Estimates for ideal, clean interfaces

NiAl(110) on SnO2-ended BaSnO3(001) (cubic perovskite structure) | ML-r²SCAN+rVV10 (remark: this method failed a lab check: a work of adhesion's change between two substrates) | W_sep: 2.23 J/m^2
Hf₅Te₄(110) on GaP(110) | ML-r²SCAN+rVV10 (remark: this method failed a lab check: work of separation) | W_sep: 0.83 J/m^2
CdAs₂O₆(101̄0) on BP(100) | ML-r²SCAN+rVV10 | W_sep: 3.17 J/m^2
Pbcn Mo2C(101) on P21 Te2O5(001) | ML-r²SCAN+rVV10 (remark: this method failed a lab check: work of separation) | W_sep: 2.25 J/m^2
Ni₃Sn₄(201̄) on TiRe(110) | ML-r²SCAN+rVV10 | W_sep: 3.5 J/m^2
Ti₆Ge₅(010) on LaRu₂(110) | ML-r²SCAN+rVV10 | W_sep: 3.96 J/m^2
Cu₃Au(110) on Pd₄S(001) | ML-r²SCAN+rVV10 | W_sep: 3.63 J/m^2
I4/mmm NbPd3(101) on Cmce Ga(111) | ML-r²SCAN+rVV10 | W_sep: 3.45 J/m^2
Pb(001) deposited on Li₂O(110) | ML-r²SCAN+rVV10 (remark: this method failed a lab check: a work of adhesion's change between two substrates) | W_sep: 0.46 J/m^2
Ir(111) deposited on MgTiO₃(0001) | ML-r²SCAN+rVV10 (remark: this method failed a lab check: a work of adhesion's change between two substrates) | W_sep: 0.99 J/m^2
HfSi(210) on Ru₅Si₃(010) | ML-r²SCAN+rVV10 | W_sep: 3.48 J/m^2
RhSi(111) on Pt(111) | ML-r²SCAN+rVV10 | W_sep: 3.85 J/m^2